None of the values below was calculated or measured; each is a machine-learned estimate of what the named method would yield. Some random noise has been added.

When TaGe₂ on Si(110) with P on the Si sublattice at the interface (remark: an idealized interface) is treated with estimated r²SCAN, the interfacial dopant segregation energy is about -1.28 eV.
Method: estimated HSE; property: pair binding energy (isolated defects minus complex) for neutral pair from neutral constituents; structure: a zirconium–yttrium defect pair (Zr_i–Y_B) in cubic boron arsenide; value: about 1.89 eV.
The estimated HSE functional places the pair binding energy (neutral pair from neutral constituents, isolated defects minus complex) for Cl on O's site next to Ti on Ge's site in alpha-quartz GeO2 (P3121) at 1.8 eV.
The estimated HSE value of the incremental binding energy (separate cluster and interstitial minus the combined complex, all neutral) for a vacancy decorated with four N on adjacent substitutional sites in Si-I with an interstitial Ni atom attached is 0.43 eV.
Estimated r²SCAN predicts the interface segregation energy (lowest-energy interface site minus semiconductor bulk site) for the Te-on-Si substitution at the junction of Mg (hcp) and Si(110) (remark: an idealized interface) to be -2.0 eV.
If you need the segregation energy for Te on a host lattice site at the plane of contact between Al (fcc) and SiGe(001) (remark: an idealized interface), estimated r²SCAN gives about -1.3 eV.
Evaluating the pairing energy (neutral pair from neutral constituents, positive if bound) for the complex formed by an Al interstitial and Sr at the In position in CuAu-type GaInAs₂ (an ordered alloy) with estimated HSE gives 2.3 eV.
For the relaxed work of adhesion of Ti(0001) on VSi-terminated V₃Si(001) (A15 structure) with H at an areal density of 3.7 nm^-2 where the two meet (remark: this method has passed no lab check, and failed one on pairs that react), estimated r2SCAN+rVV10 yields 4.2 J/m2.
Turning to Sn(100) on B-terminated HfB₂(0001) (aluminium diboride structure) with O impurities at 6.9e14 cm⁻² trapped beneath the film (remark: not checked against measurements), the estimated r²SCAN interfacial work of separation (both surfaces relaxed, impurity retained by the one that binds it more strongly) amounts to 1.0 J/m2.
Within estimated r²SCAN, the relaxed interfacial work of separation for Pt(001) bonded to RuO₂(110) (rutile structure) with a sheet density of 9.2e14 Mn atoms per cm² in between (remark: not checked against measurements) comes to about 3.08 J/m2.
For the minimum segregation energy (interface minus semiconductor interior, at the most favourable site) for substitutional N at the buried interface of ZrSi-covered Ge(001) (remark: an idealized interface), the estimated r²SCAN value is about -3.59 eV.
The E_bind (positive means attraction) for neutral pair from neutral constituents for Cd on In's site next to Co on In's site in bixbyite In2O3 (Ia-3), according to estimated HSE, is 1.0 eV.
Note on one Nb atom in an interstitial position at the interface of Gd₃Si₅ (AlB2 type with ordered vacancies) on SiGe(001) (remark: an idealized interface): segregation energy (best interface site versus semiconductor bulk, negative values favour pile-up) with estimated r²SCAN is -1.87 eV.
Using estimated HSE, we find that the complex binding energy (energy cost of separating the pair) for neutral defects for a nearest-neighbor $\mathrm{Ru_{La}}$–$\mathrm{Nb_{i}}$ pair in rhombohedral perovskite LaAlO$_{3}$ is 7.9 eV.
If you need the binding energy (positive if they attract) (between neutral defects) for the Ag_i–Mn_Ge center in zinc-blende GeSi (compositionally ordered alloy), estimated HSE gives 1.9 eV.
